Neural-network predictions (not simulated directly):

* B9Ga9Ir10Nb12 (P3): ML-r2SCAN interband ε_2 at 1 eV 30
* Ag12Al12Ga7Zn4 (P4/nbm): ML-r2SCAN interband ε_2 at 1 eV 72